Surrogate-model predictions

h-boron nitride, In_B-Cl_N pair by ML-hybrid DFT (HSE06) -> E_b for Fermi level in the middle of the gap (energy released on pairing) 1.56 eV